Estimated by a model fitted to DFT

P6_3/mmc Tl(10-10)/Cmcm ZrSi2(001) was studied in estimated r2SCAN+rVV10, where its separation work equals 1.17 J m-2.